Estimated by a model fitted to DFT

We ran ML-r²SCAN on diffusion of interstitial B in diamond-cubic Si (q = +3) and found that its migration barrier is 0.39 eV.

When diffusion of interstitial Se in rhombohedral AlLaO3 (q = 0) is calculated with ML-estimated r²SCAN, the migration barrier is 1.2 eV.